## CaMg<sub>3</sub>(TeO<sub>3</sub>)<sub>4</sub> (#2)
ML-r2SCAN results
formation energy per atom: -1.94 eV/atom